Surrogate-model predictions

film of body-centered cubic W(110) on LaTe(100); surrogate r2SCAN+rVV10; ideal work of separation: 1.9 J/m2